Values estimated by a neural network for real and hypothetical materials (not first-principles results):

[ML-r2SCAN] Mo1 O6 Rb2 Se1 (Pnma): E_g (r2SCAN, no SOC) = 3.56 eV
[ML-r2SCAN] B3H22C26N3Cl6 (Fd-3): E_g (r2SCAN, no SOC) = 2.83 eV